Machine-learning estimates, not calculations

the hexagonal Co (10-11)/trigonal Ti2O (0001) interface was studied in ML-estimated r2SCAN+rVV10, where its work of separation equals 5.49 J/m².
Within ML-estimated r2SCAN+rVV10, the kagome CoSn (20-21)/rhombohedral HgIn (10-14) interface is found to have a work of separation of 1.77 J/m².
Within ML-estimated r2SCAN+rVV10, P-6m2 TaN(10-11) on I-42d CuBSe2(101) (remark: this method failed a lab check: work of separation) is found to have a work of separation of 2.35 J/m².
Within ML-estimated r2SCAN+rVV10, the cubic ZrIr3 (100)/cubic ZnSe (110) interface (remark: this method failed a lab check: work of separation) is found to have a work of separation of 2.13 J/m².
Fm-3m DyH2(110) on P-3m1 Rb2PtC2(11-20) was studied in ML-estimated r2SCAN+rVV10 (remark: this method failed a lab check: work of separation), where its work of separation equals 0.86 J/m².
Within ML-estimated r2SCAN+rVV10, Ni (111) deposited on MoSi-terminated Mo3Si (001) (remark: this method has passed no lab check, and failed one on pairs that react) is found to have a work of separation of 4.62 J/m².
the cubic CsF (110)/tetragonal BaTiO3 (100) interface was studied in ML-estimated r2SCAN+rVV10, where its work of separation equals 0.88 J/m².
the fcc Ag (111)/cubic Ca3SnO (100) interface was studied in ML-estimated r2SCAN+rVV10 (remark: this method failed a lab check: work of separation), where its work of separation equals 1.01 J/m².
Within ML-estimated r2SCAN+rVV10, the tetragonal Ni2B (101)/trigonal La2O2S (01-11) interface (remark: this method failed a lab check: work of separation) is found to have a work of separation of 1.8 J/m².
the hexagonal MoS2 (0001)/orthorhombic RuSb2 (010) interface was studied in ML-estimated r2SCAN+rVV10, where its work of separation equals 0.33 J/m².
Within ML-estimated r2SCAN+rVV10, the CsCl-type TmTl (111)/cubic GaSb (111)B interface (remark: this method failed a lab check: work of separation) is found to have a work of separation of 2.12 J/m².
the cubic ZrB12 (110)/rhombohedral Ga2O3 (01-12) interface was studied in ML-estimated r2SCAN+rVV10 (remark: this method failed a lab check: work of separation), where its work of separation equals 2.64 J/m².
the tetragonal W5Si3 (100)/monoclinic ZnWO4 (010) interface was studied in ML-estimated r2SCAN+rVV10 (remark: this method failed a lab check: work of separation), where its work of separation equals 1.65 J/m².
F-43m AlAs(111)B on P-3m1 Nd2O3(0001) was studied in ML-estimated r2SCAN+rVV10, where its work of separation equals 1.33 J/m².
Within ML-estimated r2SCAN+rVV10, K(110) on ZnF2(100) (rutile structure) (remark: this method has passed no lab check, and failed one on pairs that react) is found to have a work of separation of 0.8 J/m².
the fcc Al (110)/tetragonal Mo5Si3 (110) interface was studied in ML-estimated r2SCAN+rVV10, where its work of separation equals 3.25 J/m².
Within ML-estimated r2SCAN+rVV10, P42/mnm CoGa3(111) on P63/mmc Ti(0001) is found to have a work of separation of 3.79 J/m².
Within ML-estimated r2SCAN+rVV10, the tetragonal Ta2Si (101)/rhombohedral NiS (11-20) interface is found to have a work of separation of 3.11 J/m².
Within ML-estimated r2SCAN+rVV10, the fcc Al (111)/tetragonal Dy2O2Te (103) interface (remark: this method failed a lab check: work of separation) is found to have a work of separation of 0.99 J/m².
Within ML-estimated r2SCAN+rVV10, the cubic Ta3Al2C (110)/bcc Nb (110) interface is found to have a work of separation of 4.03 J/m².
the cubic PbSe (100)/cubic LaP (100) interface was studied in ML-estimated r2SCAN+rVV10, where its work of separation equals 1.31 J/m².
Within ML-estimated r2SCAN+rVV10, the monoclinic GeS2 (001)/tetragonal CsN3 (100) interface is found to have a work of separation of 0.24 J/m².
Within ML-estimated r2SCAN+rVV10, In(101) on InTaO4(−111) (wolframite structure) (remark: this method failed a lab check: a work of adhesion's change between two substrates) is found to have a work of separation of 0.71 J/m².
Within ML-estimated r2SCAN+rVV10, Ir (001) deposited on WO3 (010) (remark: this method failed a lab check: a work of adhesion's change between two substrates) is found to have a work of separation of 0.78 J/m².
I-42m Cu2CdGeTe4(110) on Fm-3m NdN(100) was studied in ML-estimated r2SCAN+rVV10, where its work of separation equals 1 J/m².
Within ML-estimated r2SCAN+rVV10, the D0a TaNi3 (100)/rhombohedral Pd20Te7 (11-20) interface is found to have a work of separation of 3.28 J/m².
Within ML-estimated r2SCAN+rVV10, the Heusler Co2MnGe (111)/trigonal MgCl2 (0001) interface (remark: this method failed a lab check: work of separation) is found to have a work of separation of 0.35 J/m².
Re(0001) on SrMoO4(001) (scheelite structure) was studied in ML-estimated r2SCAN+rVV10 (remark: this method failed a lab check: a work of adhesion's change between two substrates), where its work of separation equals 0.9 J/m².
Within ML-estimated r2SCAN+rVV10, Pm-3m LuPd(110) on Fddd TiGe2(010) is found to have a work of separation of 2.33 J/m².
Within ML-estimated r2SCAN+rVV10, the orthorhombic Ba3P4 (100)/cubic LuNiSb (110) interface is found to have a work of separation of 1.59 J/m².
Within ML-estimated r2SCAN+rVV10, Rh (111) deposited on NbC (001) (remark: this method has passed no lab check, and failed one on pairs that react) is found to have a work of separation of 3.64 J/m².
Within ML-estimated r2SCAN+rVV10, the tetragonal CuAl2 (110)/tetragonal HfSiS (001) interface is found to have a work of separation of 0.61 J/m².